Surrogate-model predictions

formula; space group; case; functional; result
m-O₂Zr; -; Ba–Ta complex (Ba_Zr–Ta_Zr); estimated hybrid DFT (HSE06); E_bind (positive if bound) for Fermi level at the host's own trapped hole's level -0.1 eV
beta-Ga2O3; C2/m; interstitial Ga next to interstitial vanadium (V, which isn't a vacancy); ML-estimated hybrid DFT (HSE06); E_bind (positive if bound) for (Gaᵢ–vanadiumᵢ)⁻ formed from Gaᵢ⁺ + vanadiumᵢ⁰ + 2 e⁻ 1 eV